Compound, Symmetry, Case, Method, Remark, Result
Ag2BeSiTe4, I-4, -, ML-r²SCANh, -, estimated Eg 1.86 eV
Ni5Cr(10-11) slab, #189, -, ML-DFT-r2SCAN, -, vacuum work function 4.48 eV
β-Ga1.75Al0.25O3/β-Al0.75In0.5Ga0.75O3 heterojunction on β-Al1.5Ga0.5O3(−201), -, -, an ML model of a dielectric-dependent hybrid+SOC, this method failed a lab check, VBM of β-Al0.25Ga1.75O3 relative to β-Al0.75In0.5Ga0.75O3 -0.39 eV
KBiSbIr3S8, #2, "Ir vacancy (V_Ir) diffusion, ion charge: 2, path: the easiest", ML-r²SCAN+rVV10 on a learned potential's paths, -, barrier height for migration 2.46 eV
Mo4In15Ta6Sc3Ca12, #139, -, ML-DFT-PBEsol, -, incompressibility 57 GPa
Ta7MoN8, R3, -, ML-DFT-r2SCAN, -, incompressibility 354 GPa
InKGeO4, #62, carriers: electrons, ML-HSE06 with spin-orbit coupling where it matters, -, CBM effective mass 0.35 m_e
CrTi4C3, #57, -, ML-DFT-r2SCAN, -, estimated Eg 0.00 eV
Pb2PO4I, #2, -, ML-DFT-r2SCAN, -, static relative permittivity 23.1
PbSnO3/BaTi0.75Sn0.25O3 heterojunction on Sr0.5Ca0.5HfO3(001), -, -, an ML model of a dielectric-dependent hybrid+SOC, this method failed a lab check, CBM of BaSn0.25Ti0.75O3 relative to PbSnO3 -0.12 eV
SrZnO2, Pnma, Li on Zn's site, ML-DFT-HSE06, further charges may be stable, (0/+) level relative to the valence band maximum 0.35 eV
Ga2FeMn(02-21) slab, #166, -, ML-DFT-r2SCAN, -, vacuum work function 4.40 eV
a-Si0.86Sr0.14O1.86, -, -, ML-DFT-r2SCAN, a learned potential made the glass, static dielectric constant ε0 5.29
SiGe–amorphous NdN0.39O0.91 interface, -, -, ML-r²SCAN with hybrid band edges, a learned potential made the glass; this method failed a lab check; 4f levels left out, electron tunneling barrier 0.98 eV
Se dissolved in Ni at 850 K, -, -, ML-DFT-r2SCAN, -, segregation free energy at grain boundaries (ΔF_seg) -0.88 eV
W4Zn3, R-3m, -, ML-DFT-r2SCAN, -, bulk resistivity at room temperature 19.6 uOhm cm
TiMo3C4, R-3m, -, ML-DFT-r2SCAN, -, rigidity modulus 221 GPa
Sn2CdBaO6(10-11) slab, #148, -, ML-DFT-r2SCAN, -, IP 5.86 eV
CaAg2SiSe2Te2(11-2) slab, #5, -, ML-DFT-r2SCAN, -, IP 5.29 eV
Ni2GaSbN4, Pmn21, "S on N's site, in the growth that favours it most", ML-r²SCAN with HSE06 band edges, further charges may be stable, defect formation energy at mid-gap 1.99 eV
Co0.7Zr0.22Cr0.08 amorphous alloy, -, -, ML-DFT-r2SCAN, a learned potential made the glass; the modulus is about 15% above a fully relaxed glass's, Young's modulus (Y) 126 GPa
BaIrBN, P4/nmm, -, ML-DFT-r2SCAN, -, E_form -0.80 eV atom⁻¹
GaCu2Mg3(311) slab, #227, -, ML-DFT-r2SCAN, -, surface energy σ 1.15 J m-2
ordered BaIn3.5Ga0.5, #115, -, ML-DFT-r2SCAN, -, unscreened plasma frequency 3.77 eV
Rh3Ni10Cu5Fe6, #123, -, ML-DFT-r2SCAN, -, rigidity modulus 85 GPa
Tm10N9(011) slab, #12, -, ML-DFT-r2SCAN, -, surface energy σ 1.55 J m-2
AlZn2AgTe4(111) slab, #121, -, ML-DFT-r2SCAN, -, surface energy σ 0.37 J m-2
SrCu3P4S3Br5, P-4, -, ML-r²SCAN+rVV10, -, effective mass (holes) 5.3 m_e
BaTe(210) slab, #225, -, ML-r²SCAN+rVV10, -, surface energy σ 0.54 J m-2
CaSn2Br6, C2/m, (112) surface, an ML model of the study of adsorption in HSE06 (starting from r²SCAN+rVV10's structures), -, ΔE_ads(CO) at the HSE06 level -0.14 eV
TiTeO4, C2/c, (110) surface, ML-DFT-r2SCAN, -, IP 6.30 eV
Zn2Ba2O2TeS, #156, -, ML-DFT-r2SCAN, without LO-TO splitting, maximum zone-center phonon frequency (no LO-TO splitting) 574 cm^-1